We used a machine-learned model to estimate what the named method would give for every value below; these are not calculations or measurements. Some random noise has been added.

With ML-estimated HSE06, the complex binding energy (isolated defects minus complex) for neutral pair from neutral constituents for Ba on B's site next to interstitial W in h-BN (P63/mmc) is 5.2 eV.
Evaluating the relaxed work of separation (cost per unit area of detaching the film, with the impurity on the more favourable face) for the Nb(110)/BaO-terminated BaTiO3(001) (cubic perovskite type) interface with 5.3 atoms of nitrogen per square nanometre (remark: not checked against measurements) with ML-estimated r²SCAN gives 0.9 J/m2.
The value we adopt for the ML-estimated HSE06 pair binding energy (positive = bound) for neutral pair from neutral constituents of the O_i-Zn_i complex in α-Ge is 1.1 eV.
The ML-estimated r2SCAN+rVV10 number for the relaxed separation work (lower of the values for leaving the impurity on the film or on the substrate) of the Au(111)/OsO2(110) (rutile type) stack with hydrogen impurities at 2.8e14 cm⁻² between the layers (remark: this method has passed no lab check, and failed one on pairs that react) is about 1.0 J/m2.
Within the ML-estimated r²SCAN approximation, the interface segregation energy for nitrogen occupying one Si site in the interfacial region of a-Ga0.7La0.3O1.5/Si(001) (remark: an idealized interface; a learned potential made the glass) takes the value about -2.0 eV.
Density functional theory with ML-estimated HSE06 puts the binding energy of the added interstitial for a vacancy with one Ge on neighbouring lattice sites in diamond cubic Si (Fd-3m) with the B_i defect attached (remark: all defects neutral) at 7.11 eV.
Within the ML-estimated r²SCAN approximation, the segregation energy (minimum dopant energy over interface sites minus its energy within the semiconductor) for the NiSi (MnP type)/Ge(001) heterointerface hosting one zinc atom in an interstitial position (remark: an idealized interface) takes the value about -1.81 eV.
When the Pd(001)/PtCoO2(01-12) (delafossite type) interface with an amount of nitrogen equivalent to 1/3 ML (remark: not checked against measurements) is treated with ML-estimated r²SCAN, the relaxed work of separation is 1.1 J/m2.
The predicted pair binding energy for neutral defects (> 0 is attractive) for the complex formed by a Si substitutional on O and the Mn interstitial in α-SnO (P4/nmm, tetragonal), using ML-estimated HSE06, is about 1.0 eV.
We consider an interface holding an amount of chlorine equivalent to 0.44 ML between Tl(0001) and LiTaO3(10-10) (lithium niobate type) (remark: not checked against measurements), for which the ML-estimated r²SCAN separation energy per unit area (after relaxation, impurity kept on the side that minimizes the energy) is 0.5 J/m2.
As for Pt on Ge's site next to W on Ge's site in zinc-blende SiGe (F-43m, an ordered alloy), the binding energy Eb (isolated defects minus complex) for neutral defects with ML-estimated HSE06 comes out at 0.7 eV.
The ML-estimated r²SCAN number for the relaxed work of separation (cost per unit area of detaching the film, with the impurity on the more favourable face) of KTaO3(110) (cubic perovskite type) covered first with oxygen at 5.9 atoms per nm² and then with Pd(111) (remark: not checked against measurements) is 0.57 J/m2.
